Estimates for ideal, clean interfaces

Calculations on the ZnO2H2(001) [P212121]/ScTaO4(010) [P2/c] interface with estimated r2SCAN+rVV10 yield a separation work of 1.65 J/m2.
Calculations on Fm-3m VH2(110) on R-3m Sr3P2O8(01-12) with estimated r2SCAN+rVV10 (remark: this method failed a lab check: work of separation) yield a separation work of 1.21 J/m2.